Estimates, from a fitted model

Columns: ML-estimated thermal conductivity [W/(m K)]; ML-estimated enthalpy of formation from the elements [eV/atom]; ML-estimated Young's modulus [GPa]; ML-estimated shear modulus [GPa]; ML-estimated Debye temperature θ_D [K]
LuScLi$_{2}$Cl$_{8}$: 1.3, -2.33, 27.9, 10.8, 222
BiHo$_{3}$O$_{6}$: 1.7, -3.19, 150, 58, 340
AuBiMg: 12, -0.32, 59, 21.7, 164
SrSe$_{3}$: 1.2, -1.15, 53, 21.6, 215
Yb1.78Sc0.22Si2O7: 4.1, -3.49, 189, 67, 502
Sb$_{1.22}$Bi$_{0.78}$S$_{3}$: 0.8, -0.30, 42.7, 17.7, 202
SnS$_{3}$: 2.8, -0.49, 45.9, 18.8, 239
Tl$_{2}$Lu$_{3}$K$_{3}$Te$_{3}$Se$_{6}$: 0.77, -1.35, 40.9, 16.0, 155
EuMg2As2: 4.7, -1.11, 88, 37.0, 305
CdNaP: 2.4, -0.45, 63, 25.8, 287
RbAsO$_{2}$F$_{2}$: 1.4, -2.15, 30.8, 12.2, 229
Al$_{0.4}$Ga$_{0.6}$As: 13, -0.51, 108, 44.5, 352
Ru$_{3}$Lu$_{4}$Ba$_{3}$O$_{15}$: 2.1, -2.78, 161, 61, 373
Ge$_{4.008}$P$_{2.628}$As$_{0.292}$: 3.8, -0.10, 96, 40.0, 357
Cu$_{3}$NbSe$_{0.25}$S$_{3.75}$: 3.3, -0.71, 63, 25.7, 289
Tl$_{3}$AsO$_{3}$: 0.77, -1.00, 23.1, 8.8, 139
GaSiSe$_{3}$: 2.2, -0.66, 46.9, 18.4, 210
Pd$_{2}$Na$_{3}$K$_{15}$N$_{4}$O$_{21}$: 1.0, -1.34, 36.9, 14.2, 281
LaNa$_{3}$As$_{2}$: 1.8, -0.89, 63, 26.4, 291
Mg$_{2}$Ge$_{0.86}$Si$_{0.14}$: 4.0, -0.34, 104, 46.7, 491
Ga$_{2}$Ca$_{5}$Sb$_{6}$: 1.4, -0.85, 62, 25.2, 243
FeLi$_{3}$Se$_{4}$: 2.3, -0.88, 31.6, 12.3, 219
Sb$_{4}$I$_{2}$O$_{5}$: 1.4, -1.19, 40.4, 16.6, 187
LiY$_{0.32}$Lu$_{0.68}$F$_{4}$: 3.9, -4.04, 93, 35.9, 375